Estimates, from a fitted model

Columns: ML-estimated band-gap energy [eV]; ML-estimated coefficient of thermal conductivity [W/m·K]; ML-estimated mean atomic volume [Å³ per atom]
LiO$_{8}$Se$_{2}$Tb | 4.81 2.53 12.76
Ca$_{5}$Si$_{2}$GeO$_{11}$ | 5.94 2.23 13.26
Tl0.5Cu0.5SbS2 | 1.39 0.80 23.8
Sn3MoO6 | 2.30 2.86 16.58
Cr$_{6}$S$_{5}$BrN (F-43m) | 1.21 2.32 16.16
La3SiAg3Se8 | 1.92 0.52 24.8
GaCo$_{0.8}$Cu$_{0.2}$O$_{2}$ | 2.21 5.2 10.57
CdHg2Te3 | 0.24 0.97 33.7
MgSi0.5C0.5N2 | 5.31 7.5 11.72
HgBr0.9Cl0.1 | 2.66 0.399 30.0
Ca$_{3}$Al$_{2}$Si$_{2.8}$Ge$_{0.2}$O$_{12}$ | 7.03 6.2 10.35
RbZnSbSe$_{3}$ | 1.75 0.66 29.8
W$_{0.94}$Mo$_{0.06}$Se$_{2}$ (P6$_{3}$/mmc) | 1.57 27.2 20.1
Ba$_{2}$As$_{1.2}$Sb$_{0.8}$S$_{5}$ | 1.92 0.70 27.5
CdS0.04Te0.96 | 1.46 2.99 33.0
Zn5Ga2Te8 | 1.77 4.68 28.8
GaH7Al3Mn0.1S1.9 | 3.59 4.38 14.75
Sr1.91La0.09FeSbO6 | 2.36 3.65 12.64
GaAsIr4S9 (Aea2) | 1.32 3.77 17.67
Cd5BInTe8 | 1.40 0.93 31.5
Zr0.89Cd0.11S2 | 1.81 3.51 22.9
CrB$_{2}$(BaO$_{2}$)$_{6}$ | 2.28 1.36 16.50
Rb$_{4}$ZnCl$_{6}$ | 6.50 0.72 31.1
Rb$_{2}$VCuSe$_{4}$ | 1.42 0.89 29.3